Calculated results with some random noise added

Q: What does approximate HSE06 give for La on the Ca site paired with a V_F vacancy in fluorite CaF2 (remark: La_Ca–v_F(+2) is lower with its parts further apart)?
A: The +2/+1 level, VBM-referenced is 7.3 eV.

Q: What does approximate HSE06 give for a nearest-neighbor pair of N on the O site and a C_Al substitution in sapphire (Al2O3)?
A: The ε(0/-2) above the valence band maximum is 5.75 eV.